V3Ge on InGaAs2(001) by ML-DFT-r2SCAN => interface energy 0.75 J/m²
Mg2Er on Si(001) by ML-DFT-r2SCAN => interface energy -0.17 J/m²
Hf2Cu contact on BeTe (001) by ML-DFT-r2SCAN => interface energy 0.52 J/m²
HfOs contact on ZnO (000-1) by ML-DFT-r2SCAN => interface energy -1.53 J/m²
V3Rh contact on Ga2AsSb (110) by ML-DFT-r2SCAN => interface energy 0.87 J/m²
TaPd2 on InP(001) by ML-DFT-r2SCAN => interface energy 0.37 J/m²
Lu3Si5 contact on InGaP2 (110) by ML-DFT-r2SCAN => interface energy -0.09 J/m²
Ni5Ga3 on 6H-SiC(0001) by ML-DFT-r2SCAN => interface energy 1.45 J/m²
ScAu contact on 6H-SiC (000-1) by ML-DFT-r2SCAN => interface energy 1.49 J/m²
ScPd3 on Si(110) by ML-DFT-r2SCAN => interface energy -0.03 J/m²
Hf4CuSi4 on GaP(001) by ML-DFT-r2SCAN => interface energy 0.47 J/m²
Ti2Ga contact on AlGaSb2 (001) by ML-DFT-r2SCAN => interface energy 0.73 J/m²